Crystal, Space group, System, Method, Remark, Result
Fe6CoPd5, Immm, -, ML-r²SCAN, -, magnetisation 1.622 T
MgPtTeO6, P-31c, -, ML-r²SCAN, -, reflectance below the gap 0.132
Ir4Zn3Ga, Im-3m, -, ML-r²SCAN, -, spin polarisation of current 6 %
SeRhZnIn, F-43m, -, ML-r²SCAN, -, states at the Fermi level 0.371 per eV per atom
Sr2Ni4ZnGe3, P-4m2, -, ML-r²SCAN, -, elastic constant (C13) 82 GPa
LaPa3FeSi3, R-3c, -, ML-r²SCAN, -, highest plasma frequency 2.17 eV
SrMgTi(PO4)3, R3, -, ML-r2SCAN+U shifted to the HSE06 gap, -, birefringence at long wavelengths 0.31
Ba3Te2S3O6, P-1, T = 300 K, ML-r²SCAN, -, median lifetime (heat carriers) 6.6 ps
CeHf3O8, P-1, -, ML-r²SCAN, -, strongest infrared line's intensity 2131 km/mol
Mn2CoGaO6, P1, -, ML-r2SCAN+U, -, vibrational free energy (298 K) 50 meV/atom
Tb7Fe19Si8C7, R3m, -, ML-r²SCAN, 4f moments left out, largest atomic moment 2.37 μB
Al2GeTe, I-42d, -, ML-r2SCAN+rVV10 and r2SCAN, -, hole polaron mass 0.41 m_e